# Approximate values from a learned model (not calculations)

With ML-DD-RSH-CAM, we obtain for the O vacancy (VO) in triclinic Nd₂As₄O₉ (P1̄, No. 2) (remark: further charges may be stable; 4f levels left out) a transition level above valence band (+1/0) of 3.1 eV. With ML-r2SCAN+rVV10, we obtain for triclinic PuHf₂HI₁₀ (P1, No. 1) a hole mass of 16 m_e.